# A fitted model's guesses (not simulated directly)

* C20H22CuBi4O8 (P-1): ML-r2SCAN+rVV10 effective mass of holes 13.2 m₀
* NSnF6 (P21/c): ML-r2SCAN effective mass of holes 23.1 m₀
* Li3B6O10I (Pnma): ML-r2SCAN effective mass of holes 7.7 m₀
* Tb₃Gd₃ScCrTe₁₂ (P6₃22): ML-r2SCAN effective mass of holes 0.46 m₀
* LiBa₄CuO₄(CO₃)₂ (P4̄m2): ML-r2SCAN effective mass of holes 1.56 m₀
* Ca2CoIrO6 (P-1): ML-r2SCAN+U effective mass of holes 4.1 m₀
* B₄H₂O₄Br₂ (P2₁/c): ML-r2SCAN+rVV10 effective mass of holes 3.14 m₀
* BiAl2Te4 (P4/nnc): ML-HSE06 with spin-orbit coupling where it matters, averaged at 300 K, over all directions avg. mh* at the HSE06 level 0.70 m₀
* Y₈AuIn₇O₂₄ (P1̄): ML-r2SCAN effective mass of holes 3.17 m₀
* cesium hexafluorozirconate (P4₂/mnm): ML-r2SCAN effective mass of holes 13.0 m₀
* Tl₄CaTe₃ (I4/mcm): ML-r2SCAN+rVV10 effective mass of holes 0.274 m₀
* TiAgIrSi (F-43m): ML-r2SCAN effective mass of holes 1.07 m₀